These calculated values have been blurred a little, so none is exact

Crystal & Space group & System & Functional & Remark & Result \\
\hline
monoclinic HfO2 & P2_1/c, monoclinic & fluorine on the oxygen site complexed with zirconium on the hafnium site & approximate DFT-HSE06 & - & E_bind for Fermi level at the host's own trapped hole's level (energy cost of separating the pair) 0.45 eV \\
rhombohedral AlLaO3 & R-3c, rhombohedral & magnesium on the aluminum site complexed with a vacancy on the oxygen sublattice & approximate DFT-HSE06 & - & E_bind for EF at the VBM (energy cost of separating the pair) -0.34 eV \\
GaN & - & germanium on the gallium site complexed with oxygen on the nitrogen site & approximate DFT-HSE06 & - & E_bind for Ge(Ga)[1+] + O(N)[1+] → (Ge(Ga)-O(N))[2+] (energy cost of separating the pair) -1.12 eV \\
β-Ga2O3 & C2/m, monoclinic & chlorine on the oxygen site complexed with titanium on the gallium site & approximate DFT-HSE06 & - & E_bind for neutral pair from neutral constituents (energy cost of separating the pair) -0.31 eV \\
Si & - & gold on a lattice site complexed with sulfur on a lattice site & approximate DFT-HSE06 & - & E_bind for neutral pair from neutral constituents (energy cost of separating the pair) 2.26 eV \\
MgO & - & nitrogen on the oxygen site complexed with sodium on the magnesium site & approximate DFT-HSE06 & - & E_bind for N(O)[3+] + Na(Mg)[0] → (N(O)-Na(Mg))[3+] (energy cost of separating the pair) 2.28 eV \\
rutile SnO2 & P4_2/mnm, tetragonal & antimony on the tin site complexed with a vacancy on the oxygen sublattice & approximate DFT-HSE06 & - & E_bind for Sb(Sn)[1+] + V(O)[2+] → (Sb(Sn)-V(O))[3+] (energy cost of separating the pair) -0.96 eV \\
InP & - & sulfur on the phosphorus site complexed with zinc on the indium site & approximate DFT-HSE06 & - & E_bind for EF at the VBM (energy cost of separating the pair) 0.59 eV \\
4H-SiC & - & interstitial carbon complexed with a fluorine interstitial & approximate DFT-HSE06 & the host may rearrange around C_i–F_i(+3) & E_bind for C(i)[2+] + F(i)[1+] → (C(i)-F(i))[3+] (energy cost of separating the pair) 1.75 eV \\
CdTe & - & cadmium–tellurium divacancy & approximate DFT-HSE06 & - & E_bind for V(Cd)[2−] + V(Te)[2+] → (V(Cd)-V(Te))[0] (energy cost of separating the pair) 1.39 eV \\
corundum (Al2O3) & - & carbon on the oxygen site complexed with silicon on the aluminum site & approximate DFT-HSE06 & - & E_bind for C(O)[1+] + Si(Al)[1+] → (C(O)-Si(Al))[2+] (energy cost of separating the pair) 0.4 eV \\
AlN & - & beryllium on the aluminum site complexed with yttrium on the aluminum site & approximate DFT-HSE06 & - & E_bind for Be(Al)[0] + Y(Al)[0] → (Be(Al)-Y(Al))[0] (energy cost of separating the pair) 0.09 eV \\
alpha-quartz SiO2 & P3_221, trigonal & boron on the silicon site complexed with nitrogen on the oxygen site & approximate DFT-HSE06 & - & E_bind for neutral pair from neutral constituents (energy cost of separating the pair) 1.21 eV \\
cubic In2O3 & - & aluminum on the indium site complexed with zirconium on the indium site & approximate DFT-HSE06 & - & E_bind for Al(In)[0] + Zr(In)[1+] → (Al(In)-Zr(In))[1+] (energy cost of separating the pair) 0.14 eV \\
zircon-type HfSiO4 & - & aluminum on the silicon site complexed with titanium on the hafnium site & approximate DFT-HSE06 & - & E_bind for EF at the CBM (energy cost of separating the pair) -1.02 eV \\
2H-MoS2 & P6_3/mmc, hexagonal & phosphorus on the sulfur site complexed with a vacancy on the molybdenum sublattice & approximate DFT-HSE06 & P_S–v_Mo(0) can rearrange into a lower defect; P_S–v_Mo can rearrange into a lower defect & E_bind for neutral pair from neutral constituents (energy cost of separating the pair) 1.51 eV \\
monoclinic ZnGaInO4 & P2/m, monoclinic & aluminum on the zinc site complexed with a fluorine interstitial, ordered alloy structure & approximate DFT-HSE06 & F_i can rearrange into a lower defect & E_bind for neutral pair from neutral constituents (energy cost of separating the pair) 2.91 eV \\
monoclinic ZrO2 & P2_1/c, monoclinic & niobium on the zirconium site complexed with a vacancy on the oxygen sublattice & approximate DFT-HSE06 & - & E_bind for Nb(Zr)[1−] + V(O)[1−] → (Nb(Zr)-V(O))[2−] (energy cost of separating the pair) 0.17 eV \\
ZnO & - & copper on the zinc site complexed with lithium on the zinc site & approximate DFT-HSE06 & a level of Li_Zn(0) may be missing; Li_Zn probably holds its hole too weakly here & E_bind for EF at the VBM (energy cost of separating the pair) 0.42 eV \\
beta-Si3N4 & - & carbon on the nitrogen site complexed with a vacancy on the nitrogen sublattice & approximate DFT-HSE06 & - & E_bind for C(N)[1−] + V(N)[0] → (C(N)-V(N))[1−] (energy cost of separating the pair) 0.47 eV \\
zinc-blende SiGe & F-43m & Sn on Ge's site next to a vacancy of Si, an ordered alloy & approximate DFT-HSE06 & Sn_Ge(0) can rearrange into a lower defect & E_bind for Sn(Ge)[0] + V(Si)[2−] → (Sn(Ge)-V(Si))[2−] (energy cost of separating the pair) 0.88 eV \\
hexagonal La2O3 & P-3m1, trigonal & zirconium on the lanthanum site complexed with a vacancy on the oxygen sublattice & approximate DFT-HSE06 & a level of Zr_La(0) may be missing & E_bind for neutral pair from neutral constituents (energy cost of separating the pair) -0.03 eV \\
fluorite CaF2 & - & sodium on the calcium site complexed with oxygen on the fluorine site & approximate DFT-HSE06 & the host may rearrange around Na_Ca–O_F(0); the host may rearrange around O_F(+1) & E_bind for Na(Ca)[1−] + O(F)[1+] → (Na(Ca)-O(F))[0] (energy cost of separating the pair) 0.92 eV \\
GaP & - & oxygen on the phosphorus site complexed with tellurium on the phosphorus site & approximate DFT-HSE06 & the host may rearrange around O_P–Te_P(0) & E_bind for O(P)[1−] + Te(P)[1+] → (O(P)-Te(P))[0] (energy cost of separating the pair) 0.47 eV \\